Estimated by a model fitted to DFT

cubic C(110) on top of orthorhombic AlGaN2(010) [wurtzite (10-10)] by surrogate r2SCAN+rVV10 → work of separation W_sep 2.4 J/m2
orthorhombic Pd3S(001) on top of B27-TiB(210) by surrogate r2SCAN+rVV10 → work of separation W_sep 3.6 J/m2
Ca(111) deposited on Mo-terminated A15-structured Mo3Si(001) by surrogate r2SCAN+rVV10 (remark: this method has passed no lab check, and failed one on pairs that react) → work of separation W_sep 2.2 J/m2
fcc Pt(111) on top of hexagonal YCu5(10-10) by surrogate r2SCAN+rVV10 → work of separation W_sep 4.6 J/m2
A15 Nb3Au(100) on top of hexagonal Co(0001) by surrogate r2SCAN+rVV10 → work of separation W_sep 4 J/m2
rhombohedral RbHoS2(10-14) on top of rhombohedral RbErS2(10-14) by surrogate r2SCAN+rVV10 → work of separation W_sep 1 J/m2
rhombohedral HgIn(10-14) on top of orthorhombic BaCeO3(001) by surrogate r2SCAN+rVV10 (remark: this method failed a lab check: work of separation) → work of separation W_sep 0.9 J/m2
cubic ZrB12(100) on top of CrB-type TaB(010) by surrogate r2SCAN+rVV10 → work of separation W_sep 4.9 J/m2
orthorhombic BaMgF4(010) on top of rhombohedral Ba2BiSbO6(11-20) by surrogate r2SCAN+rVV10 → work of separation W_sep 0.8 J/m2
cubic ZnS(110) on top of rhombohedral PrAlO3(11-20) by surrogate r2SCAN+rVV10 → work of separation W_sep 1.2 J/m2
δ-NbN(100) on top of orthorhombic Na2PtO2(011) by surrogate r2SCAN+rVV10 (remark: this method failed a lab check: work of separation) → work of separation W_sep 0.8 J/m2
cubic Nb3Al2C(100) on top of monoclinic SrGeO3(10-1) by surrogate r2SCAN+rVV10 (remark: this method failed a lab check: work of separation) → work of separation W_sep 1.8 J/m2
P63/mmc Zn(10-10) on Pm-3n V3Ge(100) by surrogate r2SCAN+rVV10 → work of separation W_sep 2.9 J/m2
Al(001) deposited on CrB-structured NbB(111) by surrogate r2SCAN+rVV10 (remark: this method has passed no lab check, and failed one on pairs that react) → work of separation W_sep 3.5 J/m2
Fm-3m Cu(111) on P63/mmc Al5C3N(0001) by surrogate r2SCAN+rVV10 (remark: this method failed a lab check: work of separation) → work of separation W_sep 1.6 J/m2
hexagonal BeO(10-10) on top of tetragonal Ca4Sb2O(001) by surrogate r2SCAN+rVV10 → work of separation W_sep 0.6 J/m2
Pnma NiSi(111) on R-3m CdCN2(11-20) by surrogate r2SCAN+rVV10 (remark: this method failed a lab check: work of separation) → work of separation W_sep 1.4 J/m2
foordite SnNb2O6(100) on top of orthorhombic BeSiN2(100) by surrogate r2SCAN+rVV10 → work of separation W_sep 1.4 J/m2
MAX-phase Zr2InN(0001) on top of tetragonal BiOBr(001) by surrogate r2SCAN+rVV10 (remark: this method failed a lab check: work of separation) → work of separation W_sep 1.1 J/m2
Fm-3m SrS(100) on Pm-3m CsCl(110) by surrogate r2SCAN+rVV10 → work of separation W_sep 0.3 J/m2
cubic CoCr2O4(110) on top of cubic AlAs(110) by surrogate r2SCAN+rVV10 → work of separation W_sep 1.9 J/m2
MAX-phase Zr2InN(0001) on top of half-Heusler LiAlSi(110) by surrogate r2SCAN+rVV10 (remark: this method failed a lab check: work of separation) → work of separation W_sep 2.9 J/m2
hexagonal Pd2Si(0001) on top of antifluorite Rh2P(111) by surrogate r2SCAN+rVV10 → work of separation W_sep 3.3 J/m2
cubic Ir(110) on top of tetragonal MnIr(112) by surrogate r2SCAN+rVV10 → work of separation W_sep 6.3 J/m2
P-31m Ta2N(11-2-1) on Pm-3m ScRh3(111) by surrogate r2SCAN+rVV10 → work of separation W_sep 4.4 J/m2
C15 ScNi2(100) on top of orthorhombic NiGe(001) by surrogate r2SCAN+rVV10 → work of separation W_sep 3.4 J/m2
Fd-3m TiW(100) [bcc (100)] on Im-3m Ta(100) by surrogate r2SCAN+rVV10 → work of separation W_sep 6.2 J/m2
rhombohedral Bi(01-12) on top of rhombohedral InBO3(10-14) by surrogate r2SCAN+rVV10 (remark: this method failed a lab check: work of separation) → work of separation W_sep 0.4 J/m2
tetragonal Sn(100) on top of monoclinic Nb2O5(001) by surrogate r2SCAN+rVV10 (remark: this method failed a lab check: work of separation) → work of separation W_sep 0.4 J/m2
cubic SrHg(100) on top of B2 HoRh(110) by surrogate r2SCAN+rVV10 → work of separation W_sep 1.8 J/m2
Ru(0001) deposited on FeSi-structured RhSi(110) by surrogate r2SCAN+rVV10 (remark: this method has passed no lab check, and failed one on pairs that react) → work of separation W_sep 4.1 J/m2
bcc W(110) on top of hexagonal GaS(0001) by surrogate r2SCAN+rVV10 (remark: this method failed a lab check: work of separation) → work of separation W_sep 0.9 J/m2